Machine-learning estimates, not calculations

We ran ML-estimated HSE06 on a complex of a Sc_Hf substitution and Ta in place of one Hf atom in polar orthorhombic HfO2 (remark: shallow levels aren't counted) and found that its thermodynamic charge transition level (-4/-5) from the valence band is 5.68 eV.

We ran estimated HSE06 on As on O's site next to a vacancy of O in orthorhombic Si2N2O (remark: shallow levels aren't counted) and found that its -2/-3 thermodynamic level (from VBM) is 6.5 eV.

When niobium in place of one cadmium atom paired with titanium on the cadmium site in zinc-blende CdTe is calculated with ML-HSE06 (remark: shallow levels aren't counted), the +3/+1 level, VBM-referenced is 0.56 eV.

When As_Zn with a neighbouring V_Zn, q = +1 in ZnO (P63mc) (wurtzite) is calculated with ML-estimated r2SCAN, the migration barrier is 2.31 eV.

We ran ML-predicted HSE06 on La on Hf's site next to Mn on Zr's site in Hf0.5Zr0.5O2 in hafnia's polar orthorhombic form, with Hf and Zr in alternate (001) planes and found that its binding energy associated with La_Hf(-1) + Mn_Zr(-3) → La_Hf–Mn_Zr(-4) is -0.18 eV.

When a complex of a Sc atom occupying an Al site and interstitial Na in wurtzite AlN (P63mc) is calculated with estimated HSE06, the stabilization energy of the pair in Sc_Al(0) + Na_i(+1) → Sc_Al–Na_i(+1) is 0.17 eV.

When Nb on La's site next to a vacancy of O in hexagonal La2O3 (P-3m1) is calculated with ML-predicted HSE06, the binding energy of the pair in charge state +2 is 0.37 eV.

We ran estimated HSE06 on the Au_Ge-Pd_Ge pair in Ge-I and found that its binding energy, neutral complex from neutral partners is 1.13 eV.

We ran ML-estimated HSE06 on substitutional In on the W site in the first coordination shell of one N atom in place of a host Se atom in bulk 2H-WSe2 (remark: shallow levels aren't counted) and found that its (0/-1) level measured from the valence band maximum is 0.29 eV.

We ran ML-estimated HSE06 on substitutional La on the Ga sublattice beside substitutional As on the O sublattice in β-Ga2O3 (remark: shallow levels aren't counted) and found that its thermodynamic 0/-1 level above the valence band is 2.82 eV.

We ran surrogate HSE06 on S on the O sublattice adjacent to substitutional Ta on the Zr site in monoclinic ZrO2 (remark: shallow levels aren't counted) and found that its ε(0/-1) − E_V is 4.91 eV.

When interstitially diffusing Ti carrying total charge +2 in ZnS (F-43m) (zinc-blende) is calculated with ML-estimated r2SCAN, the hopping barrier for long-range diffusion is 1.23 eV.

We ran ML-HSE06 on Hf on interstitial sites [+3] in zinc-blende BAs and found that its migration barrier is 2.52 eV.

We ran ML-estimated r2SCAN on the interstitial Al atom carrying total charge -1 in SiGe, ordered as zinc blende (the real alloy is random) and found that its diffusion barrier is 1.06 eV.

We ran ML-predicted r2SCAN on substitutional Sr on the C sublattice diffusing with a C vacancy in charge state -4 in 3C-SiC and found that its migration barrier is 4.65 eV.

We ran estimated HSE06 on the Li_Ga substitutional defect directly beside the Ga monovacancy in hexagonal GaN and found that its binding energy (Fermi level at the conduction band's bottom) is -2.25 eV.

We ran ML-HSE06 on the N_O-Na_Si pair in alpha-quartz SiO2 (P3221) (remark: shallow levels aren't counted) and found that its transition level above valence band (+2/+1) is 1.68 eV.

When the nearest-neighbour configuration of substitutional Li on the Al site and Li occupying one Al site in α-Al2O3 is calculated with ML-predicted HSE06 (remark: shallow levels aren't counted), the transition level above valence band (+1/0) is 0.6 eV.

When a vacant N site immediately neighbouring the Cd-on-Si substitution in beta-Si3N4 (P63/m) is calculated with ML-estimated HSE06, the pair binding energy at total charge +1 is 3.78 eV.

When La at a site normally held by Sn adjacent to the F-on-O substitution in litharge-type SnO is calculated with ML-HSE06 (remark: shallow levels aren't counted), the energy of the +2/0 transition above the valence band top is 0.13 eV.

When Pt atom at an interstitial site carrying total charge +1 in zinc-blende InP is calculated with ML-predicted HSE06, the rate-limiting migration barrier is 0.64 eV.

When the -1 state of the Zr_Si–V_Si complex in Si (diamond-cubic) is calculated with ML-r2SCAN, the migration barrier is 2.22 eV.

When the S_O-Sb_Ti complex in rutile TiO2 is calculated with estimated HSE06 (remark: shallow levels aren't counted), the thermodynamic +1/0 level above the valence band is 3.1 eV.

We ran ML-HSE06 on the nearest-neighbour pair of F occupying one N site and the Na_B substitutional defect in BN (F-43m) (remark: shallow levels aren't counted) and found that its ε(+2/+1) above the valence band maximum is 0 eV.

We ran ML-HSE06 on Mg occupying one C site next to an extra Na atom between lattice sites in diamond and found that its charge-neutral pair binding energy is 5.96 eV.

We ran ML-predicted HSE06 on the Cd_Ga-Li_Ga pair in InGaZnO4 (P2/m) (an ordered alloy) (remark: shallow levels aren't counted) and found that its 0/-1 level, VBM-referenced is 0.99 eV.

We ran ML-predicted HSE06 on Cr(i)^+3 in cuprite Cu2O and found that its kinetic barrier to long-range diffusion is 0.85 eV.

When Hf occupying one Al site paired with a single Re atom replacing Al at nearest-neighbour distance in rhombohedral LaAlO3 is calculated with estimated HSE06 (remark: shallow levels aren't counted), the +4/+3 transition level relative to the CBM (downward) is 3.24 eV.

When the Ca_In substitutional defect and the Be_In substitutional defect on neighbouring sites in bixbyite In2O3 (Ia-3) is calculated with ML-HSE06 (remark: shallow levels aren't counted), the ε(0/-1) measured down from the conduction band edge is 1.09 eV.

When Fe on W's site next to interstitial H in bulk 2H-WS2 is calculated with estimated HSE06 (remark: shallow levels aren't counted), the transition level for +1/-1 relative to the VBM is 0.29 eV.

When Cl substituting for O paired with one N atom in an interstitial position at nearest-neighbour distance in alpha-quartz GeO2 (P3121) is calculated with ML-HSE06, the binding energy of the pair in charge state +2 is -0.98 eV.

We ran surrogate HSE06 on a single Si atom replacing Ga and Ba on the Ga sublattice side by side in In0.5Ga0.5As, with In and Ga in alternate (001) planes (the real alloy is mostly random) (remark: shallow levels aren't counted) and found that its ε(+1/0) above the valence band maximum is 0.07 eV.